orthorhombic Nb₃B₄(001)/rhombohedral double perovskite Ba₂BiSbO₆(011̄2) stack by ML-r²SCAN+rVV10 (remark: this method failed a lab check) => ideal work of separation (W_sep) 2.25 J m⁻²
C2/m Al2O3(100) on Fd-3m ZnAl2O4(110) by ML-r²SCAN+rVV10 (remark: this method failed a lab check) => ideal work of separation (W_sep) 1.03 J m⁻²
R-3m RbSmS2(10-14) on Pm-3m Cu3Au(100) by ML-r²SCAN+rVV10 (remark: this method failed a lab check) => ideal work of separation (W_sep) 1.30 J m⁻²
rhombohedral GeSb₂Te₄(0001)/trigonal PtSe₂(0001) stack by ML-r²SCAN+rVV10 (remark: this method failed a lab check) => ideal work of separation (W_sep) 0.33 J m⁻²
cubic GaP(110)/orthorhombic Pd₇Se₄(010) stack by ML-r²SCAN+rVV10 (remark: this method failed a lab check) => ideal work of separation (W_sep) 1.68 J m⁻²
cubic SrO(100)/orthorhombic TiSi(001) stack by ML-r²SCAN+rVV10 (remark: this method failed a lab check) => ideal work of separation (W_sep) 1.19 J m⁻²
tetragonal Sn(110)/palmierite-type Ba₃V₂O₈(0001) stack, lattice match 3 by ML-r²SCAN+rVV10 (remark: this method failed a lab check) => ideal work of separation (W_sep) 0.35 J m⁻²
Cmcm FeAl6(100) on Fm-3m HgF2(110), fit 2 by ML-r²SCAN+rVV10 (remark: this method failed a lab check) => ideal work of separation (W_sep) 4.08 J m⁻²
B1 MgO(100)/α-V₃S(101) stack by ML-r²SCAN+rVV10 (remark: this method failed a lab check) => ideal work of separation (W_sep) 1.37 J m⁻²
hexagonal Ru(101̄1)/cubic ScAs(100) stack by ML-r²SCAN+rVV10 (remark: this method failed a lab check) => ideal work of separation (W_sep) 3.27 J m⁻²
I41/amd YSi2(001) on I-42d CuGaS2(101) by ML-r²SCAN+rVV10 (remark: this method failed a lab check) => ideal work of separation (W_sep) 1.07 J m⁻²
cubic LaSn₃(111)/cubic C(111) stack by ML-r²SCAN+rVV10 (remark: this method failed a lab check) => ideal work of separation (W_sep) 3.55 J m⁻²
β-Mn-type Mo₃Al₂C(100)/tetragonal LaOCl(001) stack by ML-r²SCAN+rVV10 (remark: this method failed a lab check) => ideal work of separation (W_sep) 0.73 J m⁻²
rhombohedral YOF(0001)/pyrochlore Gd₂Sn₂O₇(110) stack by ML-r²SCAN+rVV10 (remark: this method failed a lab check) => ideal work of separation (W_sep) 0.85 J m⁻²
cubic K₂SiF₆(111)/rhombohedral RhF₃(011̄2) stack by ML-r²SCAN+rVV10 (remark: this method failed a lab check) => ideal work of separation (W_sep) 0.41 J m⁻²
orthorhombic V₂B₃(010)/tetragonal Ba₂SnO₄(001) stack by ML-r²SCAN+rVV10 (remark: this method failed a lab check) => ideal work of separation (W_sep) 1.26 J m⁻²
tetragonal PbTiO₃(100)/rhombohedral RbPrSe₂(101̄4) stack by ML-r²SCAN+rVV10 (remark: this method failed a lab check) => ideal work of separation (W_sep) 1.04 J m⁻²
CsCl-type HoRh(110)/cubic SrSe(100) stack by ML-r²SCAN+rVV10 (remark: this method failed a lab check) => ideal work of separation (W_sep) 0.92 J m⁻²
cubic CoSi(111)/zircon-type CaCrO₄(101) stack by ML-r²SCAN+rVV10 (remark: this method failed a lab check) => ideal work of separation (W_sep) 1.55 J m⁻²
trigonal MgI₂(0001)/orthorhombic perovskite YScO₃(001) stack, lattice match 2 by ML-r²SCAN+rVV10 (remark: this method failed a lab check) => ideal work of separation (W_sep) 0.26 J m⁻²
tetragonal AgIn₅Se₈(001)/monoclinic Cu₂GeSe₃(010) stack by ML-r²SCAN+rVV10 (remark: this method failed a lab check) => ideal work of separation (W_sep) 0.33 J m⁻²
P-62m Pd2Si(0001) on Cmcm NbB(010), fit 4 by ML-r²SCAN+rVV10 (remark: this method failed a lab check) => ideal work of separation (W_sep) 4.24 J m⁻²
B1 LiF(100)/pyrite-type FeSe₂(100) stack by ML-r²SCAN+rVV10 (remark: this method failed a lab check) => ideal work of separation (W_sep) 0.30 J m⁻²
orthorhombic PtGeSe(010)/PbFCl-type LaSF(101) stack, lattice match 3 by ML-r²SCAN+rVV10 (remark: this method failed a lab check) => ideal work of separation (W_sep) 0.71 J m⁻²